Estimates, from a fitted model

For each compound: ML-estimated band gap energy [eV]; ML-estimated Young's modulus [GPa]; ML-estimated coefficient of thermal conductivity [W/(m K)]
Si0.99Ge0.01, 1.11 152 64
RbPbBr2.82F0.18, 2.59 19.4 0.28
SrAu2F8, 3.49 24.1 1.0
Gd0.9Y0.1TaO4, 5.22 187 3.2
LiZn0.92Be0.08P, 2.15 129 5.6
In0.9Ga0.14As0.86P0.1, 0.62 75 5.6
Lu0.56Sc0.44VO4, 3.54 145 5.8
GaBi2H15C5Cl4, 3.02 13.4 1.1
TiSF, 1.36 97 3.2
Li4Sn3Se8, 1.78 35.6 1.4
YbZn2VO6 (space group P-1), 3.09 123 2.8
Cu0.95Ba0.05Rh2O4, 0.86 116 6.1
OsTe0.96Se0.96, 0.71 230 7.2
SrY2SiO6, 6.36 169 2.6
AgIn0.92Ga0.08Te2, 1.02 39.0 1.3
BiCuOS0.7Se0.3, 0.96 89 0.79
NaLiO, 4.94 100 6.3
InAg(TaS3)2, 0.92 65 1.1
K0.98Rb0.02EuGeS4, 1.70 34.1 1.4
Er(AlS2)3, 3.05 76 1.5
Sr0.1Ba1.9CaTl2Cu2O8, 1.36 123 1.8
Na3HoSiHgS6, 2.81 48.2 0.59
Rb4Ge(AsSe3)4, 1.62 21.2 0.63
BaNd0.98Gd0.02AgS3, 2.47 73 1.0